Estimated by a model fitted to DFT

[ML-HSE06] zinc-blende ZnSe, Ta in place of one Zn atom next to an extra, interstitial Cu atom (remark: shallow levels aren't counted): +1/0 charge-state transition energy above the VBM = 1.8 eV
[surrogate HSE06] polar orthorhombic HfO2 (Pca21), nearest-neighbor pair of carbon substituting for hafnium and beryllium in place of one hafnium atom: binding energy (positive if they attract) (between neutral defects) = 1.62 eV
[estimated HSE06] HfZrO4 (Pc), La on Hf's site next to Mn on Hf's site, an ordered alloy (remark: shallow levels aren't counted): energy of the -3/-4 transition above the valence band top = 4.95 eV
[ML-predicted HSE06] beta-Si3N4 (P63/m), Be on Si's site next to a vacancy of N (remark: shallow levels aren't counted): ε(-1/-2) above the valence band maximum = 4.85 eV
[ML-HSE06] diamond (C), silicon in place of one carbon atom next to interstitial lithium: complex binding energy, Si_C(0) + Li_i(-1) → Si_C–Li_i(-1) = 1.14 eV
[surrogate r2SCAN] GaSb, P interstitial carrying total charge -1, zinc-blende: migration barrier = 0.78 eV
[surrogate HSE06] rutile SnO2 (P42/mnm), Al_Sn-Hf_Sn complex: neutral-state association energy = 0.19 eV
[estimated r2SCAN] ZrO2, interstitial Na atom [+1], monoclinic: hopping barrier for long-range diffusion = 2.32 eV